Calculated results with some random noise added

approximate HSE06 predicts that the In_Hf-La_Hf pair in monoclinic HfO2 (P21/c) (remark: the host may rearrange around In_Hf–La_Hf(0)) has a binding energy for all-neutral constituents of 1.41 eV.